{"compound": "CsSr2PH2", "space_group": "Cmcm", "method": "ML-r²SCAN", "hole mass [m_0]": 1.6}
{"compound": "NbAl3 on a H-terminated diamond(110) substrate", "method": "ML-r2SCAN with HSE06 band edges", "remark": "this method failed a lab check", "electron Schottky barrier [eV]": 4.9}